Estimated by a model fitted to DFT

formula & theory & remark & result \\
\hline
P63/mmc WB2(10-12) on Fm-3m Ag(100) & estimated r2SCAN+rVV10 & - & separation work 2.6 J m⁻² \\
TiSi (210) on ZrGeO$_4$ (001) & estimated r2SCAN+rVV10 & this method failed a lab check: work of separation & separation work 1.51 J m⁻² \\
VP (10$\bar{1}$0) on IrSi (010) & estimated r2SCAN+rVV10 & - & separation work 2.74 J m⁻² \\
Cu(111) on Al-ended Ta2AlC(0001) (211 MAX structure) & estimated r2SCAN+rVV10 & this method has passed no lab check, and failed one on pairs that react & ideal work of separation (W$_{sep}$) 3.43 J m⁻² \\